Output of a DFT surrogate for known or invented materials (not calculations).

1. melt-quenched amorphous La0.59Hf0.34Si0.07O0.68N0.68: ML-r²SCAN+rVV10 (remark: a learned potential made the glass) energy of formation ΔEf -2.6 eV/atom
2. amorphous Mo51Ge34Ta15 oxide: ML-r²SCAN+rVV10 (remark: a learned potential made the glass) energy of formation ΔEf -2.2 eV/atom
3. melt-quenched amorphous MgO-doped TiO2 (13 mol% MgO): ML-r²SCAN+rVV10 (remark: a learned potential made the glass) energy of formation ΔEf -3.3 eV/atom
4. melt-quenched amorphous Ti0.86Ge0.14O2: ML-r²SCAN+rVV10 (remark: a learned potential made the glass) energy of formation ΔEf -3.1 eV/atom